These calculated values have been blurred a little, so none is exact

monoclinic HfO2, Ca on Hf's site next to N on O's site by approximate HSE06 (remark: the host may rearrange around Ca_Hf–N_O(+5); Ca_Hf–N_O(+5) may not be converged; the host may rearrange around Ca_Hf–N_O(+4); Ca_Hf–N_O(+4) may not be converged) -> position of the +5/+4 level above the VBM 0.41 eV